formula & space group & case & method & remark & result \\
\hline
amorphous Nd0.9Ti0.1O1.55/4H-SiC gate stack & - & - & ML-r2SCAN with hybrid band edges & a learned potential made the glass; this method failed a lab check; 4f levels left out & electron barrier -0.02 eV \\
Hf4Fe12Sb2Pb7O38 & P31m & - & ML-r2SCAN & - & hole mass 2.60 m_e \\
BiInF6 & R-3 & (11-23) surface, from the bulk band edges & ML-HSE06 & - & ionization potential 9.00 eV \\
amorphous Zr45Ta32Na23 oxide & - & - & ML-r2SCAN+rVV10 & a learned potential made the glass & formation energy -3.24 eV/atom \\
TaNb on amorphous Al2O3 & - & - & ML-r2SCAN & a learned potential made the glass & unrelaxed work of separation 2.99 J/m² \\
Ba(110) on W2C(101) (ζ-Fe2N structure) & - & - & ML-r2SCAN+rVV10 & this method failed a lab check & work of separation 2.22 J/m² \\
orthorhombic Rb2S5 (001)/trigonal La2O3 (0001) stack & - & - & ML-r2SCAN+rVV10 with HSE06 band edges & - & valence offset (film less substrate) 0.79 eV \\
amorphous Y34Si33Mg28Ta5 oxide & - & - & an ML model of a learned potential & - & density 4.05 g/cm³ \\
InGa3N4 & Cm & one gallium and one indium atom with their lattice sites swapped, charge: 0 & ML-r2SCAN & - & energy to exchange two nearby atoms -0.53 eV \\
amorphous Sb15Ge13Te72 & - & - & ML-r2SCAN+rVV10 & a learned potential made the glass & formation energy 0.05 eV/atom \\
cubic LiCl (100)/trigonal Te (10-10) stack & - & - & ML-r2SCAN+rVV10 with HSE06 band edges & - & valence offset (film less substrate) -3.26 eV \\
orthorhombic LaAsTe (101)/orthorhombic Ca2Sn (001) stack & - & - & ML-r2SCAN+rVV10 with HSE06 band edges & - & valence offset (film less substrate) -0.79 eV \\
CaPoO3 & Pna21 & - & ML-r2SCAN & - & hole mass 2.88 m_e \\
Yb2RuB6 & P4/mbm & - & ML-r2SCAN & - & formation energy -0.61 eV/atom \\
BaCuAsS4 & I-4 & - & ML-r2SCAN and r2SCAN+rVV10 & - & electronic permittivity 6.24 \\
amorphous Pr0.6Zr0.4O1.03N0.44/InSb gate stack & - & - & ML-r2SCAN with hybrid band edges & a learned potential made the glass; this method failed a lab check; 4f levels left out & electron barrier 2.44 eV \\